Output of a DFT surrogate for known or invented materials (not simulated directly).

We ran ML-r2SCAN+rVV10 with HSE06 band edges on a film of Sb(0001) on Sr-terminated SrZrO₃(101) (orthorhombic perovskite structure) and found that its n-type barrier height is 3.15 eV.